{"compound": "orthorhombic C4H16Cl6N2Sn", "space_group": "Pnnm", "method": "ML-r2SCAN+rVV10", "hole effective mass mh* [mₑ]": 3.9}
{"compound": "YLuO3/LaGaO3, (001) orientation, at the in-plane lattice constant of SrTiO3", "method": "an ML model of a dielectric-dependent hybrid + SOC", "remark": "this method failed a lab check", "conduction-band edge of the second layer above that of the first layer [eV]": -1.23}